{"compound": "MgZnO (31.25% Mg)/AlGaN (75% Al) heterojunction, (10−10) orientation, at the in-plane lattice constant of ZnO", "method": "ML-HSE06 + spin-orbit coupling", "remark": "this method failed a lab check", "CBM of the second layer relative to the first layer [eV]": 0.71}
{"compound": "Al0.6875Ga0.3125P0.875Sb0.125/GaAsP (87.5% P) heterojunction, (110) orientation, at the in-plane lattice constant of AlP", "method": "ML-HSE06 + spin-orbit coupling", "remark": "this method failed a lab check", "CBM of the second layer relative to the first layer [eV]": 0.52}
{"compound": "Zn0.875Cd0.125Se/GaAs0.8125P0.1875 on ZnSe(001)", "method": "ML-HSE06 + spin-orbit coupling", "remark": "this method failed a lab check", "CBM of the second layer relative to the first layer [eV]": 0.12}
{"compound": "AlGaAs (18.75% Al)/GaAsP (6.25% P) heterojunction, (001) orientation, at the in-plane lattice constant of GaAs0.625P0.375", "method": "ML-HSE06 + spin-orbit coupling", "remark": "this method failed a lab check", "CBM of the second layer relative to the first layer [eV]": -0.09}
{"compound": "In0.8125Ga0.1875As/In0.1875Ga0.8125As0.5625Sb0.4375 on GaAs(001)", "method": "ML-HSE06 + spin-orbit coupling", "remark": "this method failed a lab check", "CBM of the second layer relative to the first layer [eV]": 0.58}
{"compound": "In0.125Al0.8125Ga0.0625As0.0625P0.9375/AlAs heterojunction, (001) orientation, at the in-plane lattice constant of In0.75Al0.25As", "method": "ML-HSE06 + spin-orbit coupling", "remark": "this method failed a lab check", "CBM of the second layer relative to the first layer [eV]": 0.22}
{"compound": "AlGaAs (75% Al)/InGaAs (6.25% In) heterojunction, (110) orientation, at the in-plane lattice constant of Ge", "method": "ML-HSE06 + spin-orbit coupling", "remark": "this method failed a lab check", "CBM of the second layer relative to the first layer [eV]": -0.29}
{"compound": "InGaAs (50% In)/Cd0.0625Mg0.9375S0.8125Te0.1875 heterojunction, (001) orientation, at the in-plane lattice constant of InP", "method": "ML-HSE06 + spin-orbit coupling", "remark": "this method failed a lab check", "CBM of the second layer relative to the first layer [eV]": 1.08}
{"compound": "Al0.875Ga0.125As0.75Sb0.25/In0.4375Al0.1875Ga0.375As heterojunction, (001) orientation, at the in-plane lattice constant of InAs0.875P0.125", "method": "ML-HSE06 + spin-orbit coupling", "remark": "this method failed a lab check", "CBM of the second layer relative to the first layer [eV]": -0.60}
{"compound": "AlAsP (12.5% P)/GeSn (6.25% Sn) heterojunction, (001) orientation, at the in-plane lattice constant of InP", "method": "ML-HSE06 + spin-orbit coupling", "remark": "this method failed a lab check", "CBM of the second layer relative to the first layer [eV]": -0.32}
{"compound": "GaAs/In0.25Ga0.75As0.75P0.25 heterojunction, (001) orientation, at the in-plane lattice constant of In0.375Ga0.625As", "method": "ML-HSE06 + spin-orbit coupling", "remark": "this method failed a lab check", "CBM of the second layer relative to the first layer [eV]": -0.05}
{"compound": "Al0.125Ga0.875N/Mg0.0625Zn0.9375O on GaN(0001)", "method": "ML-HSE06 + spin-orbit coupling", "remark": "this method failed a lab check", "CBM of the second layer relative to the first layer [eV]": -0.44}
{"compound": "ZnSe0.9375Te0.0625/AlAs0.375P0.625 on Ge(001)", "method": "ML-HSE06 + spin-orbit coupling", "remark": "this method failed a lab check", "CBM of the second layer relative to the first layer [eV]": -0.18}
{"compound": "InGaAs (37.5% In)/InGaP (43.75% In) heterojunction, (110) orientation, at the in-plane lattice constant of InP", "method": "ML-HSE06 + spin-orbit coupling", "remark": "this method failed a lab check", "CBM of the second layer relative to the first layer [eV]": 0.32}
{"compound": "HgS/In0.375Ga0.625As0.0625P0.9375 heterojunction, (110) orientation, at the in-plane lattice constant of GaAs", "method": "ML-HSE06 + spin-orbit coupling", "remark": "this method failed a lab check", "CBM of the second layer relative to the first layer [eV]": 1.26}
{"compound": "GaAsSb (50% Sb)/InGaP (62.5% In) heterojunction, (110) orientation, at the in-plane lattice constant of InP", "method": "ML-HSE06 + spin-orbit coupling", "remark": "this method failed a lab check", "CBM of the second layer relative to the first layer [eV]": -0.20}